Machine-learning estimates, not calculations

formula & symmetry & system & functional & remark & result \\
\hline
beta-Si3N4 & - & single C atom replacing Si next to one Sr atom in place of a host Si atom & surrogate HSE06 & shallow levels aren't counted & -1/-2 transition level relative to the CBM (downward) 3.34 eV \\
sapphire (Al2O3) & - & complex of Sn in place of one Al atom and an extra, interstitial O atom & ML-estimated HSE06 & shallow levels aren't counted & +1/-1 thermodynamic level below the CBM 4.52 eV \\
Cu2O & Pn-3m & B_Cu-S_O pair & ML-HSE06 & shallow levels aren't counted & transition level below conduction band (+1/0) 0.87 eV \\
ZB InP & - & extra, interstitial nickel atom beside boron at an indium site & estimated HSE06 & shallow levels aren't counted & E_C − ε(+2/+1) 1.06 eV \\